Machine-learning estimates, not calculations

At the estimated r²SCAN+rVV10 level, the IrO₂ (100)/CaMg₂N₂ (0001) interface (remark: this method failed a lab check: work of separation) shows a work of interfacial separation of 1.85 J/m^2.
According to estimated r²SCAN+rVV10, the Na (110)/AuSn (10-10) interface has a work of interfacial separation of 1.37 J/m^2.
According to estimated r²SCAN+rVV10, the Al (110)/SrTiO₃ (100) interface (remark: this method failed a lab check: work of separation) has a work of interfacial separation of 1.61 J/m^2.
According to estimated r²SCAN+rVV10, the Nb (110)/ZrSi (001) interface has a work of interfacial separation of 3.45 J/m^2.